Properties predicted by machine learning for real and hypothetical materials:

ML-DFT-r2SCAN run on Sr17HfB36 [R-3m, rhombohedral] finished: estimated Eg = 0.0 eV
ML-r2SCAN+rVV10 run on B13Ge3 [P1, triclinic] finished: estimated Eg = 1.8 eV
ML-DFT-PBEsol run on LiRe8B6C3 [Cm, monoclinic] finished: estimated Eg = 0.0 eV
ML-DFT-r2SCAN run on Ta4Ti4SbWAuC6 [P4/nmm, tetragonal] finished: estimated Eg = 0.0 eV
ML-DFT-r2SCAN run on LaRh2Ir [R-3m, rhombohedral] finished: estimated Eg = 0.0 eV
ML-r2SCAN+U run on CuCoIrO6 [P-1, triclinic] finished: estimated Eg = 0.0 eV
ML-DFT-PBEsol run on Th15Sn2GeRh6N12 [P4/nmm, tetragonal] finished: estimated Eg = 0.0 eV
ML-DFT-r2SCAN run on BaAu11Si [P42/m] finished: estimated Eg = 0.0 eV